Estimates, from a fitted model

Columns: ML-estimated band gap [eV]; ML-estimated polycrystalline shear modulus [GPa]; ML-estimated volume per atom [Å³]
Mg14 O24 Ti5 | 4.17 89 10.38
Si0.9Ir0.1O2 | 3.24 43.0 12.84
CuI1.5Br0.5 | 1.56 8.5 30.7
Cd0.9Zn0.1Sb | 0.50 20.7 28.5
Li2In2SiSe5.98Te0.02 | 2.57 16.3 25.1
Na0.68Cu0.32In5S8 | 1.89 21.0 22.8
TlDySe1.8Te0.2 | 1.35 22.9 28.9
InMg0.0012Zn0.0048Se | 1.33 14.8 28.6
CsPrSe3O8 | 4.35 16.7 17.49
In1 O6 Pb2 Ta1 | 3.00 58 13.86
Ca2Zn0.98Cd0.02AsP [Cmc21, orthorhombic] | 1.58 37.2 23.0
Pb7 Rb1 S3 Sb1 Se7 | 0.80 16.5 28.9
Pb3 S5 Sn2 | 0.91 24.1 25.4
Cs2Cd3S4 | 3.18 13.2 28.8
NbSb0.98As0.02O4 | 3.08 41.1 13.48
SrTeC3H10N2 | 2.78 9.2 11.42